ML-DFT (r2SCAN) predicts that a neutral Pt vacancy defect in PtAu in P-3m1 (at the Pt-rich extreme) has an E_form of 0.58 eV.
ML-DFT (r2SCAN) gives a neutral Co vacancy defect in MnCoB2 in Pmmn (at the Co-rich extreme) an E_form of 1.69 eV.
ML-r²SCAN+rVV10 predicts that a neutral O vacancy defect in LiSrPdTaO6 in F-43m (at the O-rich extreme) has an E_form of 2.38 eV.
ML-DFT (r2SCAN) predicts that a neutral O vacancy defect in titanium(IV) oxide in I-42d (at the O-rich extreme) has an E_form of 6.10 eV.
ML-DFT (r2SCAN) predicts that a neutral O vacancy defect in AcHO in F-43m (at the O-rich extreme) has an E_form of 6.54 eV.
ML-DFT (r2SCAN) predicts that a neutral Ta vacancy in TaN in Cmcm (Ta-rich) has an E_form of 1.75 eV.
ML-DFT (r2SCAN) predicts that a neutral O vacancy defect in Cs11RbO3 in Pmn21 (at the O-rich extreme) has an E_form of 3.28 eV.
ML-DFT (r2SCAN) gives a neutral O vacancy defect in CaHf3Mg3Ti13O36 in P2 (at the O-rich extreme) an E_form of 5.49 eV.
ML-DFT (r2SCAN) predicts that a neutral O vacancy defect in K4Si8TeO20 in R-3 (at the O-rich extreme) has an E_form of 4.30 eV.
ML-DFT (r2SCAN) predicts that a neutral Fe vacancy defect in Fe4Mg3C2 in P4/mmm (at the Fe-rich extreme) has an E_form of 1.28 eV.
ML-DFT (r2SCAN) predicts that a neutral N vacancy defect in ThZnAsN in R-3m (at the N-rich extreme) has an E_form of 3.89 eV.
ML-r²SCAN+rVV10 gives a neutral Hg vacancy defect in InCuHgSb in P1 (at the Hg-rich extreme) an E_form of 0.38 eV.
ML-DFT (r2SCAN) predicts that a neutral O vacancy defect in Ca2PbZrSi2O10 in P-1 (at the O-rich extreme) has an E_form of 1.98 eV.
ML-DFT (r2SCAN) predicts that a neutral Se vacancy defect in La4O4Se2Br in Amm2 (at the Se-rich extreme) has an E_form of 0.64 eV.
ML-r²SCAN+rVV10 predicts that a neutral Se vacancy defect in Cd2TeSe in P-4m2 (at the Se-rich extreme) has an E_form of 3.01 eV.
ML-DFT (r2SCAN) gives a neutral S vacancy defect in Sr2MgSi2OS6 in P-421m (at the S-rich extreme) an E_form of 3.16 eV.
ML-r²SCAN+U gives a neutral La vacancy defect in LaMn3Al4O12 in P21 (at the La-rich extreme) an E_form of 11.60 eV.
ML-r²SCAN+rVV10 predicts that a neutral Mn vacancy in Cu2MnZrS4 in I-42m (Mn-rich) has an E_form of 2.85 eV.
ML-DFT (r2SCAN) predicts that a neutral Re vacancy in BaRePt2Rh in R-3m (Re-rich) has an E_form of 0.89 eV.
ML-DFT (r2SCAN) gives a neutral O vacancy defect in dilithium carbonate in P21/m (at the O-rich extreme) an E_form of 4.70 eV.
ML-DFT (r2SCAN) gives a neutral Ga vacancy defect in InGa3N4 in Cm (at the Ga-rich extreme) an E_form of 6.88 eV.
ML-r²SCAN+rVV10 gives a neutral Mo vacancy in W3MoSe8 in P-6m2 (Mo-rich) an E_form of 6.05 eV.
ML-hybrid DFT (HSE06) predicts that a neutral O vacancy defect in strontium tellurite in Pnma (at the O-rich extreme) has an E_form of 3.11 eV.
ML-DFT (r2SCAN) gives a neutral O vacancy defect in CaZnGe2O6 in C2/c (at the O-rich extreme) an E_form of 3.53 eV.
ML-DFT (r2SCAN) predicts that a neutral O vacancy defect in La2Ni2O5 in C2/c (at the O-rich extreme) has an E_form of 3.96 eV.
ML-r²SCAN+rVV10 gives a neutral Mg vacancy defect in Mg3Ni4As4 in Fm-3c (at the Mg-rich extreme) an E_form of 1.63 eV.
ML-r²SCAN+rVV10 gives a neutral S vacancy in Pr6Bi3C6S7 in P4mm (S-rich) an E_form of 3.63 eV.
ML-DFT (r2SCAN) gives a neutral Zr vacancy defect in ZrMg2 in I4/mmm (at the Zr-rich extreme) an E_form of 1.85 eV.
ML-DFT (r2SCAN) gives a neutral Ba vacancy in Ba3Ru4Ag4 in Immm (Ba-rich) an E_form of 2.54 eV.
ML-DFT (r2SCAN) gives a neutral O vacancy in Lu8Hf6O23 in P1 (O-rich) an E_form of 6.43 eV.
ML-DFT (r2SCAN) gives a neutral Cu vacancy in Pr2CuSi in P4/mmm (Cu-rich) an E_form of 0.44 eV.
ML-DFT (r2SCAN) gives a neutral N vacancy in In2Nb4N3 in P-6m2 (N-rich) an E_form of 2.55 eV.